formula & space group & case & functional & remark & (+/0) thermodynamic transition level above the valence band edge [eV] \\
\hline
Ge1 In2 Mg1 Sb4 & I$\bar{4}$2m & indium antisite on the magnesium site & ML-r2SCAN with HSE06 band edges & further charges may be stable & 0.7 \\